# Output of a DFT surrogate for real and hypothetical materials

Compound & Theory & Result \\
\hline
cubic Rb2PtCl6(111)/rhombohedral Ba2PCl(01-12), lattice match 2 & ML-r²SCAN+rVV10 with HSE06 band edges & barrier height for holes going from Rb2PtCl6 to Ba2PCl -2.14 eV \\
trigonal BaMg2Bi2(10-11)/tetragonal AgGaS2(101) & ML-r²SCAN+rVV10 with HSE06 band edges & barrier height for holes going from BaMg2Bi2 to AgGaS2 1.74 eV \\
Pm-3m CsCl(110) on Pnma LaFeO3(100) & ML-r²SCAN+rVV10 with HSE06 band edges & barrier height for holes going from CsCl to LaFeO3 -1.40 eV \\
C2/m AlNbO4(001) on R-3m GaGeTe(0001), fit 2 & ML-r²SCAN+rVV10 with HSE06 band edges & barrier height for holes going from AlNbO4 to GaGeTe -3.75 eV \\
triclinic Nb2Se9(010)/monoclinic Te2O5(001) & ML-r²SCAN+rVV10 with HSE06 band edges & barrier height for holes going from Nb2Se9 to Te2O5 2.31 eV \\
cubic Xe(100)/α-Mg3Sb2(10-11) & ML-r²SCAN+rVV10 with HSE06 band edges & barrier height for holes going from Xe to Mg3Sb2 -4.76 eV \\
cubic RbI(110)/half-Heusler NbFeSb(110) & ML-r²SCAN+rVV10 with HSE06 band edges & barrier height for holes going from RbI to NbFeSb -3.11 eV \\
orthorhombic Sr2In2O5(100)/hexagonal SrCuAs(10-12), lattice match 2 & ML-r²SCAN+rVV10 with HSE06 band edges & barrier height for holes going from Sr2In2O5 to SrCuAs -1.85 eV \\